Surrogate-model predictions

formula; case; theory; result
monoclinic ZrO2; In_Zr–Cu_Zr pair; ML-HSE06; complex binding energy for neutral defects (isolated defects minus complex) 0.99 eV
4H-SiC; Ba_C–Al_Si pair; ML-HSE06; complex binding energy for (Al_Si–Ba_C)^× from Al_Si′ + Ba_C^• (isolated defects minus complex) 1.12 eV
alpha-quartz SiO2; O_i–Ca_Si pair; ML-HSE06; complex binding energy for (Ca_Si–O_i)^•• from Ca_Si^• + O_i^• (isolated defects minus complex) 2.6 eV
ferroelectric orthorhombic HfO2; Y_Hf–Se_O pair; ML-predicted HSE06; complex binding energy for Fermi level at the host's own trapped hole's level (isolated defects minus complex) 1.17 eV
sapphire (Al2O3); Cu_i–C_O pair; ML-predicted HSE06; complex binding energy for neutral defects (isolated defects minus complex) 5.65 eV
β-Ga2O3; Ta–vacancy pair moving on the Ga sublattice, q=-1; estimated r²SCAN; migration barrier 2.38 eV